# Estimates from a network trained on simulations for known or invented materials (not calculations)

[ML-r2SCAN] orthorhombic MnInZrS3 (space group Cmcm): bare plasma frequency ω_pl = 2.08 eV
[ML-HSE06] triclinic C9H18B10 (space group P-1), C-site Ni (Ni_C) (remark: further charges may be stable): ε(0/−) − E_v = 2.78 eV
[ML-HSE06] monoclinic SrZnV2O7 (space group P2_1/c): high-frequency dielectric constant = 3.56
[ML-r2SCAN+rVV10] triclinic C36H30B4 (space group P-1): effective hole mass = 6.0 m_e
[ML-r2SCAN] (112)-oriented orthorhombic ZrPtGe2 surface (space group Cmcm): WF = 4.41 eV
[ML-HSE06 with spin–orbit coupling] GaAs1−xSbx (x = 0.8125)/InP interface, (001) orientation, at the in-plane lattice constant of GaSb (remark: this method failed a lab check): conduction band offset of InP with respect to GaAs0.1875Sb0.8125 = -0.18 eV
[ML-HSE06] tetragonal Hf2Pd9Cu (space group P4/mmm): estimated E_g = 0.00 eV
[ML-r2SCAN] Sn3Be on amorphous SiO2 (remark: a learned potential made the glass): unrelaxed work of separation = 0.18 J m⁻²